Calculated results with some random noise added

{"formula": "monoclinic HfO2", "sg": "P21/c", "case": "Ba on Hf's site next to Nb on Hf's site", "xc": "approximate HSE06", "binding energy (positive if they attract) (Fermi level at the conduction band's bottom) [eV]": -0.31}